| formula | symmetry | method | phonon contribution to the Helmholtz free energy (T = 298 K) [meV atom⁻¹] |
|---|---|---|---|
| Cd2HgCrSe4 | I-42m, tetragonal | ML-r2SCAN+rVV10 | -56 |
| Bi3Pd | Pnma, orthorhombic | ML-r2SCAN+rVV10 | -88 |
| Mo32OS63 | P3m1 | ML-r2SCAN | 22 |
| Pb2NiF6 | I-42d, tetragonal | ML-r2SCAN | -12 |
| InGeAsSe | P3m1, trigonal | ML-r2SCAN+rVV10 | -36 |
| TiBi2O5 | P21/c, monoclinic | ML-r2SCAN | 15 |
| SrLaO4 | C2/c, monoclinic | ML-r2SCAN | 10 |
| CuZrP2S6 | P21/c | ML-r2SCAN+rVV10 | 6 |
| Sc4Te16Pt3Au | P2/m | ML-r2SCAN+rVV10 | -52 |
| PbZn2TiZrO7 | Imm2, orthorhombic | ML-r2SCAN | 24 |
| Ga2Au2Ba | I4/mmm, tetragonal | ML-r2SCAN | -70 |
| Ba4Te3Se | Pmm2 | ML-r2SCAN+rVV10 | -74 |
| Ni2GeO4 | Fddd, orthorhombic | ML-r2SCAN+rVV10 | 46 |
| VTl3Mn2Rb6F18 | C2/m, monoclinic | ML-r2SCAN+U | -29 |
| Be4AlHC2O | P63mc, hexagonal | ML-r2SCAN | 113 |
| W2HoKO8 | Pbcn, orthorhombic | ML-r2SCAN | 34 |
| Tl3PS3 | R3m, rhombohedral | ML-r2SCAN+rVV10 | -57 |
| Li3Y2Br9 | R-3c | ML-r2SCAN+rVV10 | -49 |
| Sr2AcH7 | P41212, tetragonal | ML-r2SCAN | 93 |
| BiYO4 | P2/c, monoclinic | ML-r2SCAN | 29 |
| CoKRb2F6 | Immm, orthorhombic | ML-r2SCAN+U | -16 |
| ordered CdTe0.75Se0.25 | P-43m, cubic | ML-r2SCAN+rVV10 | -65 |
| MnAg2SiSe4 | Pmn21, orthorhombic | ML-r2SCAN | -43 |
| ZrSc2Co6P4 | P4 | ML-r2SCAN | 17 |
| Ag2La2O2TeSe | P4mm, tetragonal | ML-r2SCAN | -34 |
| Cu4Sc2Li5As4P4 | C222, orthorhombic | ML-r2SCAN | -1 |
| Na2Li9TaWO11 | I4/mmm | ML-r2SCAN | 50 |
| HgSe3 | C2 | ML-r2SCAN+rVV10 | -66 |
| ZnHg2MgTe4 | I-42m, tetragonal | ML-r2SCAN+rVV10 | -65 |
| Sn2GeTe6 | P-1, triclinic | ML-r2SCAN | -72 |
| Pb3GaC3N | Pm, monoclinic | ML-r2SCAN | 22 |
| Rh6ScP4 | P-6m2, hexagonal | ML-r2SCAN | -2 |